Machine-learning estimates, not calculations

[estimated HSE] wurtzite beryllia, vanadium interstitial defect complexed with a Na-on-Be substitution (remark: shallow levels aren't counted): transition level (-2/-4) above Ev = 9.49 eV
[ML-HSE] cubic Sc2O3 (space group Ia-3), B on Sc's site next to B on Sc's site (remark: shallow levels aren't counted): transition level (0/-2) above Ev = 4.63 eV
[ML-predicted HSE] β-gallium(III) oxide, Mg-on-Ga substitution complexed with a K-on-Ga substitution (remark: shallow levels aren't counted): double acceptor level (-1/-2) above Ev = 1.91 eV
[ML-HSE] hexagonal gallium(III) nitride, Re-on-Ga substitution complexed with a P-on-N substitution (remark: shallow levels aren't counted): triple donor level (+3/+2) above Ev = 0.62 eV
[ML-estimated HSE] ZrSiO4 (space group I41/amd), Be on Zr's site next to Se on O's site (remark: shallow levels aren't counted): double acceptor level (-1/-2) above Ev = 2.56 eV
[estimated HSE] zinc-blende GaAs (space group F-43m), Ga on As's site next to Ti on Ga's site (remark: shallow levels aren't counted): acceptor level (0/-1) above Ev = 0.45 eV
[surrogate HSE] cubic diamond (carbon), substitutional Sb atom complexed with a substitutional Pd atom (remark: shallow levels aren't counted): donor level (+1/0) above Ev = 1.56 eV
[ML-HSE] 4H-silicon carbide, Cl interstitial defect complexed with a Cl-on-C substitution (remark: shallow levels aren't counted): donor level (+1/0) above Ev = 2.42 eV